Within ML-r²SCAN+rVV10 with HSE06 band edges, a ZrC(100) contact to ML SnS2 (remark: this method failed a lab check) is found to have a Schottky barrier height for electrons of 0.14 eV.

Within ML-r²SCAN+rVV10 with HSE06 band edges, monolayer MoS2 on Rh(110) (remark: this method failed a lab check) is found to have a Schottky barrier height for electrons of 0.85 eV.

monolayer GaS on Pt(110) was studied in ML-r²SCAN+rVV10 with HSE06 band edges (remark: this method failed a lab check), where its Schottky barrier height for electrons equals 1.03 eV.

a Bi(0001) contact to ML MoTe2 was studied in ML-r²SCAN+rVV10 with HSE06 band edges (remark: this method failed a lab check), where its Schottky barrier height for electrons equals 0.30 eV.

Within ML-r²SCAN+rVV10 with HSE06 band edges, a Pt(100) contact to ML MoSe2 (remark: this method failed a lab check) is found to have a Schottky barrier height for electrons of 0.99 eV.

Within ML-r²SCAN+rVV10 with HSE06 band edges, monolayer MoSSe (Se side down) on PdBi2 (remark: this method failed a lab check) is found to have a Schottky barrier height for electrons of 0.51 eV.

monolayer BiOBr on PdTe2 was studied in ML-r²SCAN+rVV10 with HSE06 band edges (remark: this method failed a lab check), where its Schottky barrier height for electrons equals -0.07 eV.

a Ni(111) contact to ML WSSe (Se side down) was studied in ML-r²SCAN+rVV10 with HSE06 band edges (remark: this method failed a lab check), where its Schottky barrier height for electrons equals 0.95 eV.

Within ML-r²SCAN+rVV10 with HSE06 band edges, a Re(0001) contact to ML phosphorene (remark: this method failed a lab check) is found to have a Schottky barrier height for electrons of 0.54 eV.

an Ir(100) contact to ML SnSe was studied in ML-r²SCAN+rVV10 with HSE06 band edges (remark: this method failed a lab check), where its Schottky barrier height for electrons equals 0.59 eV.

Within ML-r²SCAN+rVV10 with HSE06 band edges, a 1T-TaSe2 contact to ML MoTe2 (remark: this method failed a lab check) is found to have a Schottky barrier height for electrons of 1.08 eV.

Within ML-r²SCAN+rVV10 with HSE06 band edges, a Ta2Se contact to ML ZrS2 (remark: this method failed a lab check) is found to have a Schottky barrier height for electrons of 0.26 eV.